Surrogate-model predictions

cubic V3Sn(111) deposited on rhombohedral RbSmO2(0001) by ML-predicted r2SCAN+rVV10 (remark: this method failed a lab check: work of separation) → separation work 0.55 J m-2
monoclinic Nb2Se3(10-1) deposited on rhombohedral B(11-20) by ML-predicted r2SCAN+rVV10 (remark: this method failed a lab check: work of separation) → separation work 1.63 J m-2
cubic AlAs(110) deposited on orthorhombic TlI(001) by ML-predicted r2SCAN+rVV10 → separation work 0.55 J m-2
β-TeO3(01-12) deposited on cuprite Cu2O(110) by ML-predicted r2SCAN+rVV10 → separation work 1.99 J m-2
L12 VIr3(100) deposited on tetragonal KGa3(112) by ML-predicted r2SCAN+rVV10 (remark: this method failed a lab check: work of separation) → separation work 3.65 J m-2
Hf(0001) on top of TiO2(100) (rutile type) by ML-predicted r2SCAN+rVV10 (remark: this method failed a lab check: a work of adhesion's change between two substrates) → ideal work of separation (W_sep) 2.76 J m-2
Pm-3m SrZrO3(110) on P63mc ZnO(11-20) by ML-predicted r2SCAN+rVV10 → separation work 1.65 J m-2
orthorhombic ScGe(001) deposited on fcc Al(110) by ML-predicted r2SCAN+rVV10 → separation work 1.61 J m-2
D03 Fe3Al(100) deposited on cubic Ir3Ge7(100) by ML-predicted r2SCAN+rVV10 → separation work 3.32 J m-2
hexagonal NiAs(10-10) deposited on trigonal SrMg2Bi2(10-11) by ML-predicted r2SCAN+rVV10 (remark: this method failed a lab check: work of separation) → separation work 0.8 J m-2
Fe(110) on top of B-type pentoxide-type Ta2O5(110) by ML-predicted r2SCAN+rVV10 (remark: this method failed a lab check: a work of adhesion's change between two substrates) → ideal work of separation (W_sep) 1.39 J m-2
fcc Co(111) deposited on hexagonal VP(10-10) by ML-predicted r2SCAN+rVV10 → separation work 3.34 J m-2